yeah EuNb3O9 has an ML-estimated atomic volume Ω of 12.4 Å³ per atom
yeah ReH4I2O4 (space group P21/c, No. 14) has an ML-estimated atomic volume Ω of 17.8 Å³ per atom
yeah Sr4YbCo3O10 has an ML-estimated atomic volume Ω of 13.5 Å³ per atom